Estimates, from a fitted model

Columns: ML-estimated electronic dielectric constant; ML-estimated band gap [eV]
Tl2Br3F11 2.82, 3.4
Te₄CuIn₂ 9.8, 0.9
RbCePO₄ 2.84, 3.3
Rb3Cr0.5In0.5F6 2.01, 4.4
Al0.95Ga0.05N 4.20, 5.9
cubic Ca₂YbTaO₆ (Fm-3m, No. 225) 3.85, 4.0
P₀.₁B₀.₉As 9.8, 1.5
Yb₀.₂Co₀.₈F₃ 2.68, 2.8
CuCo0.23Sn1.77S4 9.4, 0.9
BaCu1.92Sc0.08SnS4 6.3, 2.0
tantalum(V) iodide (TaI₅) 6.6, 1.3
Mn₀.₇₉Cu₀.₂₁Cr₂S₄ 8.9, 1.4
AlF0.9Cl2.1 (R-3c) 2.80, 7.9
K₃HF₄ 1.84, 10.3
Al3YFeS7 5.6, 1.8
orthorhombic Ca₃In₄O₉ (Cmm2, No. 35) 3.81, 3.7